Surrogate-model predictions

C(0001) (P63/mmc)/In2Ge2O7(010) (C2/m) stack; surrogate r2SCAN+rVV10 (remark: this method failed a lab check: work of separation); W_sep: 0.34 J/m2
NbGe2(0001) (P6222)/Ag(110) (Fm-3m) stack; surrogate r2SCAN+rVV10; W_sep: 1.99 J/m2